Pb2GaSb (space group I-42d, no. 122), (0 0 1) surface plane by ML-r2SCAN+rVV10 => surface energy σ 0.51 J/m²
bismuth(01-12) (R-3m)/TiGa3(112) (I4/mmm) interface by ML-r2SCAN+rVV10 (remark: this method failed a lab check) => ideal work of separation 1.19 J/m²